Machine-learning estimates, not calculations

Calculations on the Ni-P pair (Ni<sub>i</sub>–P<sub>Se</sub>) in 2H-WSe<sub>2</sub> in P6<sub>3</sub>/mmc, No. 194 with surrogate HSE06 (remark: shallow levels aren't counted) yield a transition level above valence band (0/-1) of 1.19 eV.
Calculations on the vacancy-Se pair (V<sub>Sc</sub>–Se<sub>O</sub>) in cubic Sc<sub>2</sub>O<sub>3</sub> with estimated HSE06 yield a binding energy (positive if they attract) (between neutral defects) of 4.34 eV.